Surrogate-model predictions

| Compound | Functional | Remark | Work of separation [J/m²] |
|---|---|---|---|
| Pnma SrRuO3(010) on Pm-3m HoRh(110) | ML-predicted r2SCAN+rVV10 | - | 4.51 |
| R-3m PdCoO2(0001) on Pnma SrCO3(100) | ML-predicted r2SCAN+rVV10 | this method failed a lab check: work of separation | 1.27 |
| β-BiF3 (100)/trigonal Ce2N2Se (01-11) junction | ML-predicted r2SCAN+rVV10 | - | 1.03 |
| orthorhombic Cr3C2 (001)/MgCu2-type YPt2 (100) junction | ML-predicted r2SCAN+rVV10 | - | 3.67 |
| rhombohedral MgCN2 (01-12)/orthorhombic CdP2 (110) junction | ML-predicted r2SCAN+rVV10 | - | 0.45 |
| cubic ZnTe (110)/orthorhombic Ag2O3 (010) junction | ML-predicted r2SCAN+rVV10 | - | 2.55 |
| hexagonal TaSi2 (0001)/bcc Cr (111) junction | ML-predicted r2SCAN+rVV10 | - | 3.91 |
| cubic YZn (111)/cubic C (111) junction | ML-predicted r2SCAN+rVV10 | this method failed a lab check: work of separation | 4.1 |
| hexagonal MnBi (10-10)/tetragonal Ba2SnO4 (001) junction | ML-predicted r2SCAN+rVV10 | this method failed a lab check: work of separation | 0.44 |
| orthorhombic CaSc2O4 (001)/rhombohedral NaScO2 (10-14) junction | ML-predicted r2SCAN+rVV10 | - | 1.3 |
| cubic Mo3Ga (100)/orthorhombic Sr3GeO (010) junction | ML-predicted r2SCAN+rVV10 | this method failed a lab check: work of separation | 2 |
| Zn(0001) on MgCO3(10−14) (calcite structure) | ML-predicted r2SCAN+rVV10 | this method failed a lab check: a work of adhesion's change between two substrates | 0.34 |
| cubic YPo (100)/rhombohedral PdCoO2 (01-12) junction | ML-predicted r2SCAN+rVV10 | - | 2.29 |
| monoclinic TiO (001)/rhombohedral Sr2NI (10-14) junction | ML-predicted r2SCAN+rVV10 | this method failed a lab check: work of separation | 1.86 |
| P-31c Ti3O(10-11) on C2/m TaAs2(20-1) | ML-predicted r2SCAN+rVV10 | - | 3.45 |
| Fe2P-type Pd2Si (11-21)/oP10-CrB4 (001) junction | ML-predicted r2SCAN+rVV10 | - | 3.23 |
| hexagonal Re (0001)/tetragonal Zr2Si (101) junction | ML-predicted r2SCAN+rVV10 | - | 4.02 |
| Fm-3m ErSb(100) on I41/amd YSi2(001) | ML-predicted r2SCAN+rVV10 | - | 1.16 |
| orthorhombic Pd7Se4 (010)/D0a Cu3Al (001) junction | ML-predicted r2SCAN+rVV10 | - | 2.53 |
| cubic AlP (110)/monoclinic HfSe3 (001) junction | ML-predicted r2SCAN+rVV10 | - | 0.36 |
| interface between Zr (0001) and Y2Si2O7 (111) | ML-predicted r2SCAN+rVV10 | this method failed a lab check: a work of adhesion's change between two substrates | 1.7 |
| orthorhombic Cu2SnTe3 (101)/trigonal PtS2 (0001) junction | ML-predicted r2SCAN+rVV10 | this method failed a lab check: work of separation | 0.53 |
| cubic CuCl (110)/orthorhombic Y3TaO7 (100) junction | ML-predicted r2SCAN+rVV10 | - | 0.36 |
| tetragonal Hf2Si (101)/wurtz-stannite Cu2MgSiSe4 (010) junction | ML-predicted r2SCAN+rVV10 | this method failed a lab check: work of separation | 1.94 |
| cubic TiC (100)/tetragonal Bi2O2Te (101) junction | ML-predicted r2SCAN+rVV10 | this method failed a lab check: work of separation | 0.66 |
| rhombohedral Ba2NF (10-14)/cubic AlAs (110) junction | ML-predicted r2SCAN+rVV10 | - | 0.9 |
| monoclinic SrAl4O7 (110)/orthorhombic MoO3 (100) junction | ML-predicted r2SCAN+rVV10 | - | 0.72 |
| orthorhombic SrHfO3 (001)/rhombohedral MoS2 (0001) junction | ML-predicted r2SCAN+rVV10 | - | 0.38 |
| cubic Pd3Sn (110)/hexagonal K3P (10-10) junction | ML-predicted r2SCAN+rVV10 | this method failed a lab check: work of separation | 1.28 |
| tetragonal MoO2 (100)/cubic SiC2N4 (111) junction | ML-predicted r2SCAN+rVV10 | this method failed a lab check: work of separation | 1.21 |
| Cd(0001) on TiSi2(001) (C54 structure) | ML-predicted r2SCAN+rVV10 | this method has passed no lab check, and failed one on pairs that react | 1.57 |
| C49 ZrSi2 (021)/body-centered cubic Li (110) junction | ML-predicted r2SCAN+rVV10 | - | 1.95 |